Estimates for ideal, clean interfaces

Compound  Functional  Remark  Work of separation [J/m2]
cubic NiAl (110)/TiSi<sub>2</sub> (021) (Cmcm) interface  ML-r²SCAN+rVV10  -  2.64
Fm-3m NbC(100) on R-3m HgIn(01-12)  ML-r²SCAN+rVV10  -  1.13
P63/mmc Tc(10-11) on R-3m RbTbSe2(10-11)  ML-r²SCAN+rVV10  this method failed a lab check: work of separation  1.34
defect chalcopyrite ZnAl<sub>2</sub>Se<sub>4</sub> (100)/trigonal Cs<sub>2</sub>PtC<sub>2</sub> (10-10) interface  ML-r²SCAN+rVV10  -  0.31
Pd (001)/LaOCl (001) (matlockite type) interface  ML-r²SCAN+rVV10  this method failed a lab check: a work of adhesion's change between two substrates  0.74
P63/mmc Cd(0001) on P63/mmc Hf(10-11)  ML-r²SCAN+rVV10  -  2.5
tetragonal NbAs (001)/monoclinic MoO<sub>2</sub> (100) interface  ML-r²SCAN+rVV10  -  3.16
cubic InP (100)/orthorhombic BaZnOS (010) interface  ML-r²SCAN+rVV10  -  0.54